Machine-learning estimates, not calculations

GaInO₄Zn (space group P2/m), F–Sc defect pair (Fᵢ–Sc_In), alloy in an ordered configuration
functional: ML-estimated DFT-HSE06
pairing energy ((Sc_In-Fᵢ)⁺¹ from Sc_In⁰ + Fᵢ⁺¹, isolated defects minus complex): 0.38 eV

tetragonal O₃SrTi (space group I4/mcm), Cd–As defect pair (Cd_Ti–As_Ti)
functional: ML-estimated DFT-HSE06
pairing energy ((As_Ti-Cd_Ti)⁻³ from As_Ti⁻¹ + Cd_Ti⁻², isolated defects minus complex): -0.04 eV

HfO₂ (space group Pca2₁), interstitial N (Nᵢ) diffusion, polar orthorhombic, net charge +5
functional: ML-estimated DFT-HSE06
migration barrier: 1.14 eV

low quartz (O₂Si), Li–Be defect pair (Li_Si–Be_Si)
functional: ML-DFT-HSE06
pairing energy (neutral defects, isolated defects minus complex): 3.08 eV

monoclinic O₂Zr, Ga–Al defect pair (Ga_O–Al_Zr)
functional: estimated DFT-HSE06
remark: shallow levels aren't counted
(+2/0) thermodynamic transition level above the valence band edge: 3.12 eV

zincite (OZn), Y–Fe defect pair (Y_Zn–Fe_Zn)
functional: ML-estimated DFT-HSE06
pairing energy ((Fe_Zn-Y_Zn)⁺¹ from Fe_Zn⁰ + Y_Zn⁺¹, isolated defects minus complex): 0.16 eV

tetragonal GeO₂, vacancy–Cd defect pair (Vac_O–Cd_Ge)
functional: estimated DFT-HSE06
remark: shallow levels aren't counted
(+2/+1) thermodynamic transition level above the valence band edge: 0.14 eV

zircon-type HfO₄Si, Ta–Mo defect pair (Ta_Si–Mo_Hf)
functional: ML-DFT-HSE06
pairing energy (E_F at the VBM, isolated defects minus complex): -0.52 eV

O₄SiZr (space group I4₁/amd), interstitial Sn (Snᵢ) diffusion, zircon-type, net charge +4
functional: estimated DFT-r2SCAN
migration barrier: 1.22 eV

β-N₄Si₃, N–La defect pair (Nᵢ–La_Si)
functional: estimated DFT-HSE06
pairing energy (neutral defects, isolated defects minus complex): 2.1 eV

cubic O₃Y₂ (space group Ia3̄), Ti–F defect pair (Ti_Y–F_O)
functional: ML-DFT-HSE06
remark: shallow levels aren't counted
(+1/0) thermodynamic transition level above the valence band edge: 4.61 eV

BN (space group F4̄3m), interstitial Ru (Ruᵢ) diffusion, zinc-blende, doubly positive
functional: ML-estimated DFT-r2SCAN
migration barrier: 2.96 eV